Please note that all values here are machine-learned estimates of the indicated method's results, not actual calculations or measurements. Some random noise has been added.

The E_bind (neutral pair from neutral constituents, isolated defects minus complex) for Cl_N-Co_B in c-BN, according to ML-hybrid DFT (HSE06), is about 1.87 eV.
For the energy of segregation (dopant at the optimal interface site minus dopant in the semiconductor) for TaV2 on Si(110) with arsenic on the Si sublattice at the interface (remark: an idealized interface), the ML-DFT (r2SCAN) value is -0.9 eV.
What does ML-hybrid DFT (HSE06) give for the E_bind (positive means attraction) for neutral defects of a missing Zn atom neighboring Li incorporated on the Zn sublattice in zinc blende ZnTe? 0.12 eV.
We consider an interface holding chlorine impurities at 5.4e14 cm⁻² between Rh(111) and VN(001) (remark: this method has passed no lab check, and failed one on pairs that react), for which the ML-r²SCAN+rVV10 relaxed work of separation (cost per unit area of detaching the film, with the impurity on the more favourable face) is 0.66 J/m^2.
Result for the barium–molybdenum complex (Ba(Al)–Mo(i)) in rhombohedral lanthanum aluminate (R-3c), ML-hybrid DFT (HSE06) level, pairing energy (neutral defects, energy released on pairing): 4.6 eV.
In the case of the Au interstitial next to substitutional Ca in Si, the pairing energy for neutral pair from neutral constituents (energy cost of separating the pair) from ML-hybrid DFT (HSE06) is 2.7 eV.
